A fitted model's guesses for known or invented materials.

When the neutral V<sub>Ge</sub> defect in NiYGe (No. 62) (Ge-rich growth conditions) is calculated with ML-r2SCAN meta-GGA, the energy of formation is 3.19 eV.
When a neutral Tl vacancy in Tl3GeS3 (P63/m) (Tl-rich) is calculated with ML-r2SCAN+rVV10, the energy of formation is 1.22 eV.
When the neutral V<sub>O</sub> defect in In<sub>4</sub>Pb<sub>3</sub>O<sub>12</sub> (No. 146) (O-rich growth conditions) is calculated with ML-r2SCAN meta-GGA, the energy of formation is 1.32 eV.
We ran ML-r2SCAN meta-GGA on a neutral S vacancy in Cd7Bi2S10 (P1) (S-rich) and found that its energy of formation is 1.96 eV.
We ran ML-r2SCAN+U on the neutral V<sub>O</sub> defect in WCu<sub>3</sub>La<sub>4</sub>O<sub>12</sub> (No. 194) (O-rich growth conditions) and found that its energy of formation is 2.48 eV.
When the neutral V<sub>O</sub> defect in Li<sub>2</sub>TiSi<sub>3</sub>Bi<sub>2</sub>O<sub>12</sub> (No. 2) (O-rich growth conditions) is calculated with ML-r2SCAN+U, the energy of formation is 4.57 eV.
When a neutral Ge vacancy in LaCoGe3 (Cmmm) (Ge-rich) is calculated with ML-r2SCAN meta-GGA, the energy of formation is 1.61 eV.
We ran ML-r2SCAN meta-GGA on the neutral V<sub>Sn</sub> defect in ZnAgSn (No. 12) (Sn-rich growth conditions) and found that its energy of formation is 0.69 eV.
When the neutral V<sub>Sr</sub> defect in Mn<sub>2</sub>LaSr<sub>4</sub>O<sub>6</sub>S<sub>2</sub> (No. 115) (Sr-rich growth conditions) is calculated with ML-r2SCAN meta-GGA, the energy of formation is 4.65 eV.
We ran ML-r2SCAN+rVV10 on a neutral Ag vacancy in Cs13Ag2P5 (P-3m1) (Ag-rich) and found that its energy of formation is 1.11 eV.
When a neutral O vacancy in BaVO3 (Pm-3m) (O-rich) is calculated with ML-r2SCAN meta-GGA, the energy of formation is 4.08 eV.
We ran ML-r2SCAN meta-GGA on the neutral V<sub>Ni</sub> defect in NiAs (nickel arsenide) (No. 194) (Ni-rich growth conditions) and found that its energy of formation is 0.67 eV.
We ran ML-r2SCAN meta-GGA on the neutral V<sub>O</sub> defect in Ru<sub>2</sub>NbO<sub>6</sub> (No. 150) (O-rich growth conditions) and found that its energy of formation is 4.04 eV.
We ran ML-r2SCAN meta-GGA on the neutral V<sub>Al</sub> defect in Ga<sub>4</sub>Al<sub>8</sub>As<sub>9</sub>N<sub>3</sub> (No. 8) (Al-rich growth conditions) and found that its energy of formation is 4.17 eV.
We ran ML-r2SCAN meta-GGA on the neutral V<sub>O</sub> defect in W<sub>3</sub>LiO<sub>8</sub> (No. 2) (O-rich growth conditions) and found that its energy of formation is 5.04 eV.
We ran ML-r2SCAN+rVV10 on a neutral Ga vacancy in Ce6GaTe3S2 (C2/m) (Ga-rich) and found that its energy of formation is 2.02 eV.
We ran ML-r2SCAN meta-GGA on a neutral Ir vacancy in Ca2Ir2Ge (C2/c) (Ir-rich) and found that its energy of formation is 1.97 eV.
We ran ML-r2SCAN meta-GGA on the neutral V<sub>Zr</sub> defect in CoAl<sub>5</sub>Zr<sub>6</sub>C<sub>10</sub> (No. 194) (Zr-rich growth conditions) and found that its energy of formation is 6.27 eV.
We ran ML-r2SCAN meta-GGA on a neutral Si vacancy in Rb2HfSi3H3O11 (P-1) (Si-rich) and found that its energy of formation is 12.53 eV.
We ran ML-r2SCAN meta-GGA on the neutral V<sub>P</sub> defect in Hg<sub>2</sub>SnIn<sub>4</sub>GeP<sub>8</sub> (No. 150) (P-rich growth conditions) and found that its energy of formation is 1.58 eV.
We ran ML-r2SCAN+rVV10 on the neutral V<sub>As</sub> defect in Al<sub>2</sub>LaAs<sub>3</sub> (No. 36) (As-rich growth conditions) and found that its energy of formation is 3.00 eV.
When the neutral V<sub>S</sub> defect in Al<sub>2</sub>Ca<sub>4</sub>Sb<sub>2</sub>S<sub>3</sub> (No. 12) (S-rich growth conditions) is calculated with ML-r2SCAN meta-GGA, the energy of formation is 5.13 eV.
We ran ML-r2SCAN+rVV10 on the V(Se)[0] defect in LaLiSe2 (R-3m) (Se-rich limit) and found that its energy of formation is 4.59 eV.
We ran ML-r2SCAN meta-GGA on the neutral V<sub>Cu</sub> defect in SnCu<sub>2</sub>Na<sub>2</sub>Se<sub>4</sub> (No. 72) (Cu-rich growth conditions) and found that its energy of formation is 0.20 eV.